# ML estimates for possibly hypothetical materials (not first-principles results)

Ca2CdO3 (C2/m)
functional: ML-r²SCANh
remark: without LO-TO splitting
highest zone-center phonon frequency: 482 cm⁻¹

BaAgAlTe3 (P21/m, no. 11)
functional: ML-r²SCAN+rVV10
remark: without LO-TO splitting
highest zone-center phonon frequency: 292 cm⁻¹

Rb6Zr3Pb3Se8S4 (P1)
functional: ML-r²SCAN+rVV10
remark: without LO-TO splitting
highest zone-center phonon frequency: 365 cm⁻¹

Sr2V2O7 (P-1, no. 2)
functional: ML-DFT (r2SCAN)
remark: without LO-TO splitting
highest zone-center phonon frequency: 943 cm⁻¹

Zr8AlC4 (I4/m, no. 87)
functional: ML-DFT (r2SCAN)
remark: without LO-TO splitting
highest zone-center phonon frequency: 586 cm⁻¹

Zn2Mo3P2O11 (Pc, no. 7)
functional: ML-r²SCAN+U
remark: without LO-TO splitting
highest zone-center phonon frequency: 1088 cm⁻¹

Ca3Ga2O6 (P21)
functional: ML-r²SCANh
remark: without LO-TO splitting
highest zone-center phonon frequency: 756 cm⁻¹

ordered CoSi0.5Ge0.5Ni2O5 (P-1, no. 2)
functional: ML-r²SCAN+U
remark: without LO-TO splitting
highest zone-center phonon frequency: 827 cm⁻¹

Pb4ScNb3O13 (R3m)
functional: ML-DFT (r2SCAN)
remark: without LO-TO splitting
highest zone-center phonon frequency: 859 cm⁻¹

Ag3V2O7 (Cm, no. 8)
functional: ML-PBEsol+U
remark: without LO-TO splitting
highest zone-center phonon frequency: 871 cm⁻¹

Sr2SbF (P21/c)
functional: ML-r²SCANh
remark: without LO-TO splitting
highest zone-center phonon frequency: 274 cm⁻¹

NiMnF8 (I-4)
functional: ML-DFT (r2SCAN)
remark: without LO-TO splitting
highest zone-center phonon frequency: 726 cm⁻¹